Machine-learning estimates, not calculations

germanium(111) covered by ScNi2(100)
functional: ML-r2SCAN+rVV10
remark: this method failed a lab check: work of separation
work of separation: 2.9 J/m²

silver(111) covered by nickel antimonide (10-11)
functional: ML-r2SCAN+rVV10
work of separation: 1.9 J/m²

gadolinium tantalate (11-1) covered by titanium disilicide (001) (Cmcm)
functional: ML-r2SCAN+rVV10
remark: this method failed a lab check: work of separation
work of separation: 1 J/m²

magnesium germanium phosphide (001) covered by sodium chloride (100)
functional: ML-r2SCAN+rVV10
work of separation: 0.5 J/m²

Bi2Al4O9(010) covered by ScPt3(110)
functional: ML-r2SCAN+rVV10
remark: this method failed a lab check: work of separation
work of separation: 1.4 J/m²

iron diarsenide (010) covered by neodymium oxyselenide (01-11)
functional: ML-r2SCAN+rVV10
work of separation: 0.6 J/m²

BaHfN2(001) covered by hexagonal niobium nitride (10-10)
functional: ML-r2SCAN+rVV10
remark: this method failed a lab check: work of separation
work of separation: 1.1 J/m²

Im-3m Li(111) on P63/mmc Sm(0001)
functional: ML-r2SCAN+rVV10
work of separation: 1.3 J/m²